According to ML-r2SCAN+rVV10, BaSnO3 (100) (Pm-3m) on AgGaSe2 (101) (I-42d) (remark: this method failed a lab check) has a work per unit area to separate the interface into two free surfaces of 0.92 J/m².
At the ML-r2SCAN+rVV10 level, CuAlS2 (101) (I-42d) on Ag2SiS3 (10-1) (P21/c) (remark: this method failed a lab check) shows a work per unit area to separate the interface into two free surfaces of 0.61 J/m².
At the ML-r2SCAN+rVV10 level, GeS (001) (Pnma) on Cu3Sn (021) (Pmmn) (remark: this method failed a lab check) shows a work per unit area to separate the interface into two free surfaces of 0.80 J/m².
At the ML-r2SCAN+rVV10 level, V2B3 (010) (Cmcm) on BaSnO3 (100) (Pm-3m), coincidence cell 2 (remark: this method failed a lab check) shows a work per unit area to separate the interface into two free surfaces of 3.47 J/m².
According to ML-r2SCAN+rVV10, SnS2 (0001) (P-3m1) on MgSc2S4 (100) (Fd-3m) (remark: this method failed a lab check) has a work per unit area to separate the interface into two free surfaces of 0.23 J/m².
According to ML-r2SCAN+rVV10, Pnma Ca2Si(100) on F-43m GaAs(100), fit 2 (remark: this method failed a lab check) has a work per unit area to separate the interface into two free surfaces of 1.70 J/m².
At the ML-r2SCAN+rVV10 level, Au (111) (Fm-3m) on BeO (10-10) (P63mc) (remark: this method failed a lab check) shows a work per unit area to separate the interface into two free surfaces of 0.64 J/m².
At the ML-r2SCAN+rVV10 level, CuAl2 (110) (I4/mcm) on SiS2 (100) (Ibam), coincidence cell 2 (remark: this method failed a lab check) shows a work per unit area to separate the interface into two free surfaces of 0.19 J/m².
According to ML-r2SCAN+rVV10, FeNi3 (100) (Pm-3m) on Rb2TeCl6 (100) (Fm-3m) (remark: this method failed a lab check) has a work per unit area to separate the interface into two free surfaces of 0.58 J/m².
According to ML-r2SCAN+rVV10, Ag2BaGeS4 (110) (I-42m) on HfS2 (0001) (P-3m1) (remark: this method failed a lab check) has a work per unit area to separate the interface into two free surfaces of 0.34 J/m².
According to ML-r2SCAN+rVV10, TiSi2 (010) (Cmcm) on GaS (0001) (P63/mmc), coincidence cell 2 (remark: this method failed a lab check) has a work per unit area to separate the interface into two free surfaces of 0.84 J/m².
At the ML-r2SCAN+rVV10 level, TbNiSb (110) (F-43m) on BaMg2P2 (0001) (P-3m1) (remark: this method failed a lab check) shows a work per unit area to separate the interface into two free surfaces of 1.32 J/m².
According to ML-r2SCAN+rVV10, Cu3Au (111) (Pm-3m) on CuGaS2 (110) (I-42d) (remark: this method failed a lab check) has a work per unit area to separate the interface into two free surfaces of 1.31 J/m².
According to ML-r2SCAN+rVV10, TiAl3 (001) (I4/mmm) on AgAlSe2 (101) (I-42d) (remark: this method failed a lab check) has a work per unit area to separate the interface into two free surfaces of 1.64 J/m².
At the ML-r2SCAN+rVV10 level, Rh2O3 (100) (Pbcn) on ScIn3Sb4 (010) (Cm) [wurtzite (11-20)] (remark: this method failed a lab check) shows a work per unit area to separate the interface into two free surfaces of 2.15 J/m².
At the ML-r2SCAN+rVV10 level, Mg2Si (111) (Fm-3m) on Ca3BiN (110) (Pm-3m) (remark: this method failed a lab check) shows a work per unit area to separate the interface into two free surfaces of 1.01 J/m².
At the ML-r2SCAN+rVV10 level, Ag (111) (Fm-3m) on Bi2Se3 (0001) (R-3m) (remark: this method failed a lab check) shows a work per unit area to separate the interface into two free surfaces of 0.72 J/m².
At the ML-r2SCAN+rVV10 level, LiBr (100) (Fm-3m) on ScS (100) (Fm-3m) (remark: this method failed a lab check) shows a work per unit area to separate the interface into two free surfaces of 0.50 J/m².
According to ML-r2SCAN+rVV10, P42/nmc HfO2(001) on P3121 GaPO4(10-12), fit 2 (remark: this method failed a lab check) has a work per unit area to separate the interface into two free surfaces of 1.80 J/m².
According to ML-r2SCAN+rVV10, Fm-3m CaF2(110) on Fm-3m HfO2(110), fit 2 (remark: this method failed a lab check) has a work per unit area to separate the interface into two free surfaces of 1.96 J/m².
According to ML-r2SCAN+rVV10, HfN (100) (Fm-3m) on InP (110) (F-43m) (remark: this method failed a lab check) has a work per unit area to separate the interface into two free surfaces of 1.53 J/m².
According to ML-r2SCAN+rVV10, YRh2 (111) (Fd-3m) on SrTa2O6 (001) (Pnma) (remark: this method failed a lab check) has a work per unit area to separate the interface into two free surfaces of 2.12 J/m².
According to ML-r2SCAN+rVV10, YZn (110) (Pm-3m) on NaI (110) (Fm-3m) (remark: this method failed a lab check) has a work per unit area to separate the interface into two free surfaces of 0.61 J/m².
At the ML-r2SCAN+rVV10 level, PrSF (001) (P4/nmm) on Ru (10-10) (P63/mmc), coincidence cell 3 (remark: this method failed a lab check) shows a work per unit area to separate the interface into two free surfaces of 2.25 J/m².